Properties predicted by machine learning for materials that may not exist (not first-principles results):

| formula | space group | functional | estimated bandgap [eV] |
|---|---|---|---|
| LiCuBeSiTe4 | #7 | ML-HSE06+D3 | 1.8 |